molybdenum phosphide/aluminum nitride (000-1) Schottky junction
functional: ML-r2SCAN with HSE06 band edges
remark: this method failed a lab check
electron barrier: 1.5 eV

Y4Si2O7S3 (I41/amd), N atom occupying a S lattice site
functional: ML-r2SCAN with HSE06 band edges
remark: further charges may be stable
transition level above valence band (0/-1): 0.9 eV

V3Sb on CdZnTe2(110)
functional: ML-r2SCAN
interface energy: 1.2 J/m²

SnNiCoZr (F-43m)
functional: ML-r2SCAN
resistivity at 300 K: 70 μΩ cm

Sr-ended strontium zirconate (101)/chromium (110) interface
functional: ML-r2SCAN+rVV10 with HSE06 band edges
electron barrier: 1.2 eV

Pm-3m VRh3(100) on Cmcm Gd3NbO7(100)
functional: ML-r2SCAN+rVV10
remark: this method failed a lab check
work of separation: 1.8 J/m²

WMo6Tc2Re3C6 (P3m1)
functional: ML-r2SCAN
mean linear thermal expansion at 300 K: 5 ppm/K

hexagonal molybdenum ditelluride (0001) deposited on anti-K2NiF4-type Ca4Bi2O (001), fit 2
functional: ML-r2SCAN+rVV10
remark: this method failed a lab check
work of separation: 0.4 J/m²